Surrogate-model predictions

{"formula": "Fm-3m Pt(111) on Immm RbO(011)", "xc": "ML-r²SCAN+rVV10", "remark": "this method failed a lab check: work of separation", "work per unit area to separate the interface into two free surfaces [J m-2]": 0.76}
{"formula": "trigonal Co2AlSi2 (0001) grown on hexagonal TiSe (10-10)", "xc": "ML-r²SCAN+rVV10", "work per unit area to separate the interface into two free surfaces [J m-2]": 1.25}
{"formula": "Pt3Sn(111) on GaN(10−10) (wurtzite structure)", "xc": "ML-r²SCAN+rVV10", "remark": "this method failed its lab check", "reversible work per unit area to separate the interface into two free surfaces [J m-2]": 1.96}
{"formula": "Fm-3m Pd(110) on R-3m KSmS2(0001)", "xc": "ML-r²SCAN+rVV10", "remark": "this method failed a lab check: work of separation", "work per unit area to separate the interface into two free surfaces [J m-2]": 0.46}
{"formula": "Sb(0001) on Ga2O3(11−20) (corundum structure)", "xc": "ML-r²SCAN+rVV10", "remark": "this method failed a lab check: a work of adhesion's change between two substrates", "reversible work per unit area to separate the interface into two free surfaces [J m-2]": 0.45}
{"formula": "hexagonal YCuO2 (11-20) grown on cubic InP (100)", "xc": "ML-r²SCAN+rVV10", "work per unit area to separate the interface into two free surfaces [J m-2]": 1.26}
{"formula": "NiAl (110)/Zr-terminated orthorhombic perovskite-type SrZrO3 (010) interface", "xc": "ML-r²SCAN+rVV10", "remark": "this method failed a lab check: a work of adhesion's change between two substrates", "reversible work per unit area to separate the interface into two free surfaces [J m-2]": 1.29}
{"formula": "hexagonal Ru (0001) grown on hexagonal Hf5Si3 (0001)", "xc": "ML-r²SCAN+rVV10", "work per unit area to separate the interface into two free surfaces [J m-2]": 4.51}